# Values estimated by a neural network for possibly hypothetical materials

Sr3Ge (Pnma) by ML-r²SCAN -> states at the Fermi level 0.206 per eV per atom
LaRh2Al3 (Cmcm) by ML-r²SCAN -> states at the Fermi level 0.449 per eV per atom
Y3HfAs4 (Cmmm, No. 65) by ML-r2SCAN+rVV10 -> states at the Fermi level 0.214 per eV per atom
BNbMn4 (P-3m1, No. 164) by ML-r²SCAN -> states at the Fermi level 0.631 per eV per atom
AlCu5Ag2Ge (P1, No. 1) by ML-r²SCAN -> states at the Fermi level 0.260 per eV per atom
Ti2MnNiPd2Pt2 (P-4m2, No. 115) by ML-r²SCAN -> states at the Fermi level 0.653 per eV per atom
VCrBi2 (P-3m1) by ML-r²SCAN -> states at the Fermi level 0.408 per eV per atom
SrPdAl (Pbcm, No. 57) by ML-r²SCAN -> states at the Fermi level 0.368 per eV per atom